These notes report only estimates from a machine-learned model of what the named methods would give, not calculations or measurements. Some random noise has been added.

Applied to the vacancy-dopant cluster Bi3V in germanium after capturing interstitial Li, surrogate HSE06 gives the trap binding energy (last interstitial only, all species neutral, positive if trapped) as 0.61 eV.
The predicted total vacancy-dopant binding energy for a cluster of four Be substituted next to a vacancy in Si (Fd-3m) (remark: all defects neutral), using surrogate HSE06, is 6.08 eV.
In this work, the binding energy (cost of moving the two defects far apart, all species neutral) for an empty Si lattice site in SiGe, ordered as zinc blende (the real alloy is random) after capturing Ni at an interstitial site at the surrogate HSE06 level is 3.0 eV.
For a single N atom replacing Si immediately neighbouring the Br_Ge substitutional defect in SiGe (F-43m) (remark: all defects neutral), we find the surrogate HSE06 binding energy to be 2.51 eV.
The surrogate HSE06 data give the attachment energy (one extra neutral interstitial joining a neutral cluster, positive if bound) for the W_i defect attached to a vacancy decorated with four S on adjacent substitutional sites in Ge as 2.3 eV.
The table lists the surrogate HSE06 neutral binding energy (referenced to the two isolated neutral defects, positive if pairing is favoured) for a single Au atom replacing Ge next to Zr at a site normally held by Si in SiGe, ordered as zinc blende (the real alloy is random) as about 1.0 eV.
Applied to a dopant-vacancy complex of composition S3V in germanium after capturing Au at an interstitial site (remark: all defects neutral), surrogate HSE06 gives the interstitial-to-cluster binding energy as 2.47 eV.
We consider the Cl interstitial trapped by a cluster of four Bi substituted next to a vacancy in silicon, for which the surrogate HSE06 incremental binding energy (separate cluster and interstitial minus the combined complex, all neutral) is 0.5 eV.
In this work, the overall cluster binding energy (all species neutral, positive when more stable than the fully separated parts) for the vacancy-dopant cluster Te2CV in germanium at the surrogate HSE06 level is 5.4 eV.
Within the surrogate HSE06 approximation, the defect-pair binding energy for a single Sn atom replacing Si next to Co at a site normally held by Si in silicon (remark: all defects neutral) takes the value 0.1 eV.
Going by surrogate HSE06, the sequential binding energy (energy with which the preformed neutral cluster holds one further neutral interstitial) for the dopant-decorated vacancy S4V in Ge (Fd-3m) with a single Nb interstitial attached should be 2.2 eV.
In the surrogate HSE06 description of the 1NN complex of the Cu_i defect with the Zn-on-Ge substitution in SiGe, ordered as zinc blende (the real alloy is random), the neutral binding energy (referenced to the two isolated neutral defects, positive if pairing is favoured) is 1.42 eV.
With exchange and correlation described by surrogate HSE06, the defect-defect binding energy for the nearest-neighbour configuration of the Te_Si substitutional defect and one Cd atom in place of a host Si atom in silicon (remark: all defects neutral) is about 2.54 eV.
Within the surrogate HSE06 approximation, the pair dissociation energy (energy needed to split the neutral pair into isolated neutral defects) for one Cd atom in place of a host Ge atom and a single Cr atom replacing Ge side by side in SiGe takes the value 0.77 eV.
Note on the nearest-neighbour pair of the In-on-Si substitution and N substituting for Ge in SiGe, ordered as zinc blende (the real alloy is random) (remark: all defects neutral): pairwise binding energy with surrogate HSE06 is about 1.9 eV.
Surrogate HSE06 defect binding energy (pair and separate parts all uncharged, positive means bound) for SiGe (F-43m) containing the Co_i defect and Sc on the Ge sublattice as nearest neighbours: about 1.94 eV.
The surrogate HSE06 functional places the neutral complex binding energy for the nearest-neighbour configuration of the Pd_Si substitutional defect and the Zn_i defect in Si (Fd-3m) at 1.8 eV.
Note that the surrogate HSE06 binding energy (neutral pair relative to its separate neutral parts, positive if bound) for a pair of adjacent defects in Si comprising interstitial Ni and the W interstitial is about 1.0 eV.
